Surrogate-model predictions

crystal, functional, remark, work of separation [J/m^2]
Pt2B (0001) on RuP2 (010), ML-estimated r²SCAN+rVV10, this method failed a lab check: work of separation, 3.26
YSi (001) on HfS2 (0001), ML-estimated r²SCAN+rVV10, this method failed a lab check: work of separation, 0.93